ML-r2SCAN predicts that ScAl7O12 (space group Fm-3m) has an electronic contribution to the dielectric constant of 3.33.
ML-r2SCAN predicts that BaAlTaO5 (space group C2/c) has an electronic contribution to the dielectric constant of 3.79.
ML-r2SCAN+U predicts that tetragonal Ag2CdO4 (space group P42/mmc, No. 131) has a predicted band gap Eg of 0.77 eV.
ML-r2SCAN with HSE06 band edges predicts that the Ba_Mg defect in trigonal BaMg5As4 (space group P-3m1, No. 164) (in the growth environment that most promotes this defect) (remark: further charges may be stable) has a formation energy ΔEf with the Fermi level at the center of the bandgap of 1.29 eV.
an ML model of the study of adsorption in HSE06+D4 (starting from r2SCAN's structures) predicts that a monoclinic Sr4ZrTi2O10(001) slab (space group P21, No. 4) has an OH adsorption energy (HSE06+D4) of 1.36 eV.
ML-r2SCAN predicts that Li3Sb (space group P63/mmc) has a direction-averaged coefficient of linear thermal expansion (CLTE) at 300 K of 24.7 ×10⁻⁶ K⁻¹.
ML-r2SCAN+rVV10 predicts that non-crystalline tin indium hafnium zinc oxide (In/(Sn+In+Hf+Zn) = 0.25, Hf/(Sn+In+Hf+Zn) = 0.13, Zn/(Sn+In+Hf+Zn) = 0.1) (remark: a learned potential made the glass) has a density of 7.00 g cm⁻³.
ML-r2SCAN+rVV10 gives LiCuGa2Te4 (space group I-4) an isotopically pure average lattice thermal conductivity at 300 K (r2SCAN, BTE) of 7.9 W/m·K.